Surrogate-model predictions

ML-r2SCAN predicts that diffusion of carbon-site vanadium via carbon vacancies in 3C-silicon carbide (1+ charge state) has a migration barrier of 5.71 eV.